Surrogate-model predictions for real and hypothetical materials (not simulated directly)

When Al₃BC (P6₃cm, hexagonal) is calculated with ML-r²SCAN, the total (electronic + ionic) dielectric constant is 26. When Ag₂Au₈Sn (C2/m, monoclinic) is calculated with ML-r²SCAN, the Drude plasma energy ħΩ_p is 6.4 eV. We ran ML-r²SCAN on CoPd₂Al₈ (C2/m, monoclinic) and found that its predicted electronic band gap is 0.0 eV. We ran ML-r2SCAN+rVV10 with HSE06 band edges on a film of ZnF₂ (110) [P4₂/mnm] on WSe₂ (0001) [P6₃/mmc] and found that its valence band lineup (ZnF₂ measured from WSe₂) is -5.1 eV. We ran ML-r2SCAN+rVV10 on non-crystalline Y–Lu–Al–Ti–O (12.5 at.% Y, 11.7 at.% Lu, 10.6 at.% Al, 4.3 at.% Ti and 60.9 at.% O) (remark: a learned potential made the glass) and found that its mass per unit volume is 5.9 g cm⁻³. When K₂Mn₃Br₂Cl₆ (R3̄m, rhombohedral) is calculated with ML-HSE06, the predicted electronic band gap is 4.9 eV. We ran ML-r²SCAN on HfH2S (R3m) and found that its total (electronic + ionic) dielectric constant is 22. We ran ML-r²SCAN on Ti₂Os₃Si (Cmmm, orthorhombic) and found that its ρ(300 K) is 14 μΩ-cm. When K₂Ta₃ (Immm, orthorhombic) is calculated with ML-PBEsol+SOC, the ρ(300 K) is 41 μΩ-cm. When RuY on amorphous SiO2 is calculated with ML-r²SCAN (remark: a learned potential made the glass), the work of separation with slabs frozen at the interface geometry is 2.1 J m⁻². When the Va_Ag defect in AgBiTeS (Cc, monoclinic) (at the allowed chemical potentials that minimize its formation energy) is calculated with ML-r2SCAN+rVV10 with HSE06 band edges (remark: further charges may be stable), the formation energy ΔEf with the Fermi level at the center of the bandgap is 0.2 eV. We ran ML-r²SCAN on the W₂MnSi₂ (221) surface (P4/mbm, tetragonal) and found that its vacuum work function is 4.6 eV. We ran ML-r2SCAN+U on NaLiNi₂Mo₃O₁₂ (P2₁, monoclinic) and found that its incompressibility is 61 GPa. When S on Bi's site in AgBi3O2(PO4)2 (P1) is calculated with ML-r2SCAN with HSE06 band edges (remark: further charges may be stable), the charge-state transition level (-1/0) referenced to the VBM is 2.0 eV. When a film of K (110) [Im3̄m] on ZnTe (110) [F4̄3m] is calculated with ML-r2SCAN+rVV10 (remark: this method failed a lab check), the ideal work of separation (W_sep) is 0.6 J m⁻². When Zr₃Zn₆Fe₂Pd₂Ru₂ (F4̄3m, cubic) is calculated with ML-r²SCAN, the heat of formation is -0.3 eV per atom. We ran ML-r2SCAN+rVV10 on Ir2W2Se5S5 (P-31m) and found that its predicted electronic band gap is 0.2 eV. When non-crystalline Mg–Al–Sc–O (19.3 at.% Mg, 14 at.% Al, 10.5 at.% Sc and 56.1 at.% O) is calculated with an ML model of a learned potential, the density (d) is 3.2 g cm⁻³. When monolayer MoS2 on AuAl2(111) is calculated with ML-r2SCAN+rVV10 with HSE06 band edges (remark: this method failed a lab check), the electron injection barrier is 0.5 eV. We ran ML-r2SCAN+rVV10 on non-crystalline Ta–Sn–Si–O (15.1 at.% Ta, 8.3 at.% Sn, 7.4 at.% Si and 69.2 at.% O) (remark: a learned potential made the glass) and found that its modulus of elasticity is 88 GPa. We ran an ML model of a dielectric-dependent hybrid+SOC on KTa0.25Sb0.75O3/LaAl0.25Sc0.75O3 on NaTaO3(001) (remark: this method failed a lab check) and found that its conduction band lineup (LaAl₀.₂₅Sc₀.₇₅O₃ measured from KTa₀.₂₅Sb₀.₇₅O₃) is 3.5 eV. We ran ML-r²SCAN on KTeOF₃ (I222, orthorhombic) and found that its total (electronic + ionic) dielectric constant is 7. When non-crystalline B–Zr–Si–O–N (23.8 at.% B, 9.4 at.% Zr, 5.9 at.% Si, 50.6 at.% O and 10.4 at.% N) is calculated with ML-r²SCAN (remark: a learned potential made the glass), the ε(0) is 8. When amorphous ZrO₂ covered by crystalline Fe, with 7 O/nm² at the interface is calculated with ML-r²SCAN (remark: a learned potential made the glass), the work of separation with slabs frozen at the interface geometry is 2.5 J m⁻².